Within ML-r2SCAN+rVV10, CaBr2 in Pnma (at 300 K) is found to have a median lifetime of the phonons responsible for heat conduction of 7.5 ps.
Within ML-r2SCAN, the erbium tin oxide Er2SnO5 in Pnma (T = 300 K) is found to have a median lifetime of the phonons responsible for heat conduction of 17.6 ps.